To the reader: each result here is what a machine-learned model estimates the named functional would give, not a calculation or measurement. Some random noise has been added.

For CuZn (110) deposited over 6.7e14 B atoms per square centimetre on N-terminated TaN (0001) (tungsten carbide structure) (remark: this method has passed no lab check, and failed one on pairs that react), the ML-estimated r2SCAN+rVV10 relaxed interfacial work of separation is about 1.3 J/m2.
Applied to RuAl (110) deposited over 7.4e14 H atoms per square centimetre on SrHfO₃ (001) (orthorhombic perovskite structure) (remark: not checked against measurements), ML-estimated DFT-r2SCAN gives the relaxed work of separation (impurity left on the energetically preferred surface) as about 0.75 J/m2.
System: a substitutional Se atom at the interface between BaGe and Si (111) (remark: an idealized interface); functional: ML-estimated DFT-r2SCAN; segregation energy (energy change on moving the dopant from inside the semiconductor to its most stable interface site): about -2.5 eV.
The ML-estimated r2SCAN+rVV10 value of the relaxed separation work (lower of the values for leaving the impurity on the film or on the substrate) for In (101)/HfSiO₄ (101) (zircon structure) with 4.0 F atoms per square nanometre between film and substrate (remark: this method failed a lab check: a work of adhesion's change between two substrates) is 1.5 J/m2.
Turning to Sb (0001)/ZrO2-terminated BaZrO₃ (001) (cubic perovskite structure) with a sheet density of 6.9e14 F atoms per cm² between film and substrate (remark: this method failed a lab check: a work of adhesion's change between two substrates), the ML-estimated r2SCAN+rVV10 film-substrate work of separation (including relaxation, with the impurity remaining on the surface where it is more stable) amounts to 1.0 J/m2.
What does ML-estimated DFT-HSE06 give for the E_bind (neutral defects, energy released on pairing) of the Bi(F)-N(F) complex in cubic calcium difluoride (Fm3̄m)? 4.11 eV.
The ML-estimated DFT-r2SCAN data give the impurity-modified work of separation for the TiAl (101)/Ti₂N (101) (anti-rutile structure) interface after the addition of 11.4 Cr atoms per square nanometre (remark: not checked against measurements) as 3.87 J/m2.
When the first-neighbour pair formed by an added Zr atom on top of the layer and one N atom in place of a host S atom in 1L WS₂ is treated with ML-estimated DFT-HSE06, the association energy (energy released on pairing, with all species neutral) is about 3.6 eV.
For interstitial C next to interstitial Hf in 3C-SiC (F-43m), we find the ML-estimated DFT-HSE06 pairing energy for neutral pair from neutral constituents (energy released on pairing) to be 2.4 eV.
Going by ML-estimated DFT-HSE06, the incremental interstitial binding energy for a single C4V defect in diamond cubic Si (Fd-3m) after capturing a single Sc interstitial (remark: all defects neutral) should be 5.6 eV.
Method: ML-estimated DFT-r2SCAN; property: interfacial segregation energy (energy at the preferred interface site, taking the semiconductor interior as zero); structure: P substituting for Si at an interface site in the a-Al₀.₉Mg₀.₁O₁.₄₅/SiGe (001) stack (remark: an idealized interface; a learned potential made the glass); value: about -0.9 eV.
The ML-estimated r2SCAN+rVV10 functional places the film-substrate work of separation (including relaxation, with the impurity remaining on the surface where it is more stable) for Pb (001) on TiO2-terminated SrTiO₃ (001) (cubic perovskite structure) with O at an areal density of 5.8 nm^-2 trapped beneath the film (remark: this method failed a lab check: a work of adhesion's change between two substrates) at about 0.9 J/m2.
With exchange and correlation described by ML-estimated DFT-r2SCAN, the segregation energy (final minus initial energy as the dopant leaves the semiconductor interior for the best interface site) for the vanadium interstitial placed at the a-Al₂O₃-on-Si₃Ge (001) interface (remark: an idealized interface; a learned potential made the glass) is -1.1 eV.
The segregation energy obtained with ML-estimated DFT-r2SCAN for YSi (CrB type) on SiGe (110) with the Li interstitial at the interface (remark: an idealized interface) is -0.5 eV.
For NiAl (110) deposited over 3.4 Cr atoms per square nanometre on Al-terminated Ti₂AlC (0001) (211 MAX structure) (remark: not checked against measurements), ML-estimated DFT-r2SCAN gives the relaxed separation energy per unit area as 2.9 J/m2.
